Crystal; Space group; Method; Hole mass [m_e]
Y3SbO7; Cmcm; ML-DFT-r2SCAN; 1.54
monoclinic MoSbOF9; P21/c, #14; ML-r2SCAN+rVV10; 31.5
hexagonal Mo3Se2O4; P63/mmc, #194; ML-r2SCAN+rVV10; 1.13
orthorhombic KLi2Tl3Co2F12; Immm, #71; ML-r2SCAN+U; 2.83
Zn3TiO5; P-3c1; ML-DFT-r2SCAN; 1.65
RbKSnSe3; C2/m; ML-r2SCAN+rVV10; 2.03
triclinic K2TlTiCl6; P-1, #2; ML-r2SCAN+U+rVV10; 6.3
tetragonal K2(UO2)2(SO4)3; P-421m, #113; ML-DFT-r2SCAN; 20.7
orthorhombic RbTl2Br3; Immm, #71; ML-r2SCAN+rVV10; 0.79
Tl2SeCl6; Fm-3m; ML-r2SCAN+rVV10; 2.14
monoclinic Li2Ba2PuS5; C2/m, #12; ML-DFT-r2SCAN; 1.80
monoclinic ZnInAlAs2Te; Cm, #8; ML-r2SCAN+rVV10; 0.40
trigonal TlAgMgCl6; P-31c, #163; ML-r2SCAN+rVV10; 2.95
monoclinic CsPuO4; P21/c, #14; ML-DFT-r2SCAN; 6.0
Ti2ZrO6; P-31m; ML-DFT-r2SCAN; 1.58
monoclinic O20H28Te4; C2/m, #12; ML-r2SCAN+rVV10; 3.7